Estimated by a model fitted to DFT

According to ML-predicted r2SCAN+rVV10, I4/mcm CuAl2(110)/I4/mmm Ba2ZnN2(001) (remark: this method failed a lab check: work of separation) has a work of separation of 1.55 J/m^2.
At the ML-predicted r2SCAN+rVV10 level, Cmcm YSi(001)/P-6m2 LiPd(10-10) shows a work of separation of 3.01 J/m^2.
At the ML-predicted r2SCAN+rVV10 level, Cmce Ga(100)/I4/mmm TiAl3(101) shows a work of separation of 2.65 J/m^2.
According to ML-predicted r2SCAN+rVV10, an Y(0001)/Hf-terminated HfB2(0001) (aluminium diboride type) stack (remark: this method has passed no lab check, and failed one on pairs that react) has a work of separation of 3.15 J/m^2.
At the ML-predicted r2SCAN+rVV10 level, Fd-3m Ti2C(110) on F-43m BeSe(110) (remark: this method failed a lab check: work of separation) shows a work of separation of 1.96 J/m^2.
At the ML-predicted r2SCAN+rVV10 level, I-42d ZnSiAs2(110) on C2/m Zn2V2O7(021) shows a work of separation of 0.88 J/m^2.
At the ML-predicted r2SCAN+rVV10 level, Fm-3m HoTe(100)/P6_3/mcm Y5Ge3(10-10) shows a work of separation of 1.51 J/m^2.
According to ML-predicted r2SCAN+rVV10, R-3m Y2C(0001)/P6/mmm YGa2(11-20) has a work of separation of 2.32 J/m^2.
According to ML-predicted r2SCAN+rVV10, Fm-3m HoTe(100)/Pbcn FeAl3Si2(001) has a work of separation of 1.74 J/m^2.
At the ML-predicted r2SCAN+rVV10 level, Pm-3m PrHg(100)/P6/mmm ZrB2(0001) shows a work of separation of 3.98 J/m^2.
At the ML-predicted r2SCAN+rVV10 level, I4/mcm Ir3Si(101)/Fm-3m ZrO2(111) (remark: this method failed a lab check: work of separation) shows a work of separation of 1.37 J/m^2.
According to ML-predicted r2SCAN+rVV10, Y(0001) on Mo2C(101) (ζ-Fe2N structure) (remark: this method has passed no lab check, and failed one on pairs that react) has a work of separation of 3.68 J/m^2.
At the ML-predicted r2SCAN+rVV10 level, P6_3/mmc CaIn2P2(0001)/Fm-3m PbF2(111) shows a work of separation of 0.48 J/m^2.
According to ML-predicted r2SCAN+rVV10, a Sc(0001)/PdSi(111) (MnP type) stack (remark: this method has passed no lab check, and failed one on pairs that react) has a work of separation of 3.58 J/m^2.
At the ML-predicted r2SCAN+rVV10 level, P6_3/mmc NbSe2(0001)/R-3m TlErS2(0001) (remark: this method failed a lab check: work of separation) shows a work of separation of 0.26 J/m^2.
According to ML-predicted r2SCAN+rVV10, Immm V3B4(001) on R-3m CuRhO2(10-14) (remark: this method failed a lab check: work of separation) has a work of separation of 4.52 J/m^2.